ScRhPtMo (F-43m); ML-r2SCAN meta-GGA; cohesive energy with spin-orbit coupling 5.6 eV/atom
Y3ScSe4 (Cmmm); ML-r2SCAN meta-GGA; density 5.6 g/cm³
Ag6CuF8 (I4/mmm, #139); ML-r2SCAN+U; magnetisation 0.06 T
interface of Al0.8125Ga0.1875P0.8125Sb0.1875 with AlP on a (001) AlAs0.3125P0.6875 substrate; ML-HSE06+SOC; predicted first layer's gap 1.6 eV
Y3BeAlN4 (R3m, #160); ML-r2SCAN+rVV10; plasmonic quality −ε1/ε2 at 633 nm 0.1
Y3Au2Ge4 (C2/m, #12); ML-r2SCAN meta-GGA; longitudinal sound speed 4.3 km/s
SrMg2Pt2 (P4/mbm, #127); ML-r2SCAN meta-GGA; least unscreened plasma energy over polarisations 4.2 eV
C4H14O8P2Be (C2/c); ML-r2SCAN+rVV10; universal anisotropy index 2.3
AgPtNiB (P-31m, #162); ML-r2SCAN meta-GGA; interband ε2 (1 eV) 31
NaSrGaI2F4 (C2/c, #15); ML-r2SCAN+rVV10; electron density of states mass 0.5 m_e
R32 Ni3Se2(10-11) on Fm-3m TaN(100); ML-r2SCAN+rVV10; contact potential 1.6 eV
Fe7Th3 (P63mc, #186), Va(Th)^0 defect, Th-rich; ML-r2SCAN meta-GGA; change of net moment 1.4 μB
YB2 on GaP(001); ML-r2SCAN with HSE06 band edges (remark: this method failed a lab check); hole barrier 1.3 eV
MoMnRhSi (F-43m); ML-r2SCAN meta-GGA; magnetisation 0.48 T
YPaN2S (P-42m, #111); ML-r2SCAN meta-GGA; electron mass (in the ab plane) 1.1 m_e
Al3Zn7SnC3 (I4/mmm, #139); ML-r2SCAN meta-GGA; states at Fermi level with spin-orbit coupling 0.16 per eV per atom